Estimates from a network trained on simulations (not calculations):

Q: What does ML-r²SCAN+rVV10 give for the (001) surface of VO(AsO₄) (P4/nmm, no. 129) (from the bulk band edges)?
A: The ionisation energy is 8.64 eV.

Task: estimate the ML-r2SCAN result for the (112̄0) surface of Gd₃CuSiWS₉ (R3m, no. 160) (from the bulk band edges).
Answer: ionisation energy 4.50 eV

Q: What does ML-r2SCAN give for the (310) surface of Cs2PtTe2 (C2/m) (from the bulk band edges)?
A: The ionisation energy is 3.71 eV.

Task: estimate the ML-r2SCAN result for the (001) surface of Ga₂₃O₂₇N₅ (P1, no. 1) (from the bulk band edges).
Answer: ionisation energy 7.14 eV

Task: estimate the ML-r2SCAN result for the (10-14) surface of BaHf4(AsO4)6 (R-3) (from the bulk band edges).
Answer: ionisation energy 7.77 eV

Q: What does ML-HSE06 give for the (110) surface of Rb₂UOCl₅ (I4mm, no. 107) (from the bulk band edges)?
A: The ionisation energy is 7.38 eV.

Q: What does ML-r2SCAN give for the (100) surface of Ca₂MgAl₂Ge₃O₁₂ (P1̄, no. 2) (from the bulk band edges)?
A: The ionisation energy is 7.90 eV.

Task: estimate the ML-r²SCAN+U result for the (01-12) surface of FePtInO5 (R3m) (from the bulk band edges).
Answer: ionisation energy 5.91 eV